Surrogate-model predictions

AgYTe2(100) [P-421m] on CaWO4(112) [I41/a] by ML-predicted r2SCAN+rVV10 => work of separation W_sep 0.78 J/m2
InAs(111)A [F-43m] on Mg4Ta2O9(0001) [P-3c1] by ML-predicted r2SCAN+rVV10 => work of separation W_sep 0.65 J/m2
Ni3P(101) [I-4] on RuGa2(010) [Fddd] by ML-predicted r2SCAN+rVV10 (remark: this method failed a lab check: work of separation) => work of separation W_sep 3.29 J/m2
TbHg(111) [Pm-3m] on AlSb(110) [F-43m] by ML-predicted r2SCAN+rVV10 (remark: this method failed a lab check: work of separation) => work of separation W_sep 1.84 J/m2
Ti(0001) [P63/mmc] on PtGe2(010) [Pnnm] by ML-predicted r2SCAN+rVV10 => work of separation W_sep 3.58 J/m2
Pm-3m YPd3(100) on P-31m Ta2N(11-2-1) by ML-predicted r2SCAN+rVV10 => work of separation W_sep 3.94 J/m2
Co2B(110) [I4/mcm] on CoSn(10-10) [P6/mmm] by ML-predicted r2SCAN+rVV10 => work of separation W_sep 3.49 J/m2
PtCoO2(0001) [R-3m] on CuAl2(101) [I4/mcm] by ML-predicted r2SCAN+rVV10 => work of separation W_sep 5.62 J/m2
Pm-3m YbIn(110) on P42/mnm MgF2(110) by ML-predicted r2SCAN+rVV10 (remark: this method failed a lab check: work of separation) => work of separation W_sep 0.91 J/m2
Hf5Te4(110) [I4/m] on K3OI(100) [Pm-3m] by ML-predicted r2SCAN+rVV10 (remark: this method failed a lab check: work of separation) => work of separation W_sep 1.23 J/m2
Ir(111)/rock salt-type ZrC(001) by ML-predicted r2SCAN+rVV10 (remark: this method has passed no lab check, and failed one on pairs that react) => work of separation W_sep 3.46 J/m2
MnIr(112) [P4/mmm] on TmMg(100) [Pm-3m] by ML-predicted r2SCAN+rVV10 => work of separation W_sep 3.57 J/m2
Nb3Ge(111) [Pm-3n] on Dy(0001) [P63/mmc] by ML-predicted r2SCAN+rVV10 => work of separation W_sep 3.15 J/m2
Zn(0001)/SnO2-terminated cubic perovskite-type BaSnO3(001) by ML-predicted r2SCAN+rVV10 (remark: this method failed a lab check: a work of adhesion's change between two substrates) => work of separation W_sep 1.12 J/m2
NbN(10-11) [P-6m2] on BaTiO3(110) [P4mm] by ML-predicted r2SCAN+rVV10 (remark: this method failed a lab check: work of separation) => work of separation W_sep 2.25 J/m2
Pmmn Cu3Al(100) on P63/mmc AuSn(0001) by ML-predicted r2SCAN+rVV10 => work of separation W_sep 2.39 J/m2